Output of a DFT surrogate for known or invented materials (not calculations):

Au6MnTa (P4/mmm, No. 123)
functional: ML-DFT-r2SCAN
estimated band gap: 0.00 eV

TaInNiSe3 (P2_1/m, No. 11), neutral In vacancy defect, μ_In at the In-rich limit
functional: ML-DFT-r2SCAN
formation energy E_f: 0.27 eV